Learned estimates of DFT results for known or invented materials

Calculations on C12H7N2O7Nd [Cc] with ML-r²SCAN+rVV10 yield a transverse sound velocity of 2.46 km s⁻¹.